Rough figures, taken from calculations and perturbed at random

## quartz-type GeO2, interstitially diffusing Co in charge state +2, unpaired electrons: 3
approximate r2SCAN results
long-range migration barrier (along [0 0 1]): 0.42 eV